Estimates, from a fitted model

For each compound: ML-estimated average atomic volume [Å³ per atom]; ML-estimated maximum zone-centre phonon frequency [cm⁻¹]; ML-estimated bulk modulus [GPa]; ML-estimated thermal conductivity [W/(cm K)]
V2FeZn4CsO11: 13.50 910 90 0.0201
TiInS: 18.48 350 80 0.051
BaBeH4O4: 10.16 3600 40 0.0183
GdOsO4 (space group Pna21): 12.41 750 160 0.0338
Cs12KCo2Cl17: 35.6 220 16 0.0063
VI7NC5O2F3: 26.3 1700 10 0.0112
Ge2Al3: 19.71 330 72 0.088
Co2Ba2H2OF10: 12.69 1600 45 0.0132
Mo2Mn3Eu9Cl25: 25.1 290 35 0.0097
ScSiNCl4O: 24.6 1300 18 0.0218
KRbSe: 38.5 130 17 0.0152
AlCu2BSe4: 19.25 570 90 0.0215
Nb3Bi7O18: 14.43 860 74 0.0118
ErAl3.8Fe8.2: 13.59 400 140 0.113
C3H9FePF3: 9.68 2900 15 0.0176
PdRbO: 21.8 630 41 0.0263